compound; theory; free energy of segregation to grain boundaries [eV]
Tl solute in W at 600 K; ML-r2SCAN; -1.89
I solute in Ag at 550 K; ML-r2SCAN; -0.64